Calculated results with some random noise added

silicon, single In atom replacing Si directly beside N on the Si sublattice by approximate HSE06 → complex binding energy for total charge 0 1.99 eV
wurtzite ZnO, vacant O site directly beside S on the O sublattice by approximate HSE06 (remark: the host may rearrange around S_O(+2)) → complex binding energy with E_F at the valence band's top 0.07 eV
wurtzite GaN, nearest-neighbor pair of a C_Ga substitution and a carbon atom occupying a gallium site by approximate HSE06 → pair binding energy at total charge +1 1.68 eV
4H-SiC (P63mc), As_Si-N_C pair by approximate HSE06 → binding energy (attraction positive) for As_Si(+1) + N_C(+1) + e⁻ → As_Si–N_C(+1) -0.12 eV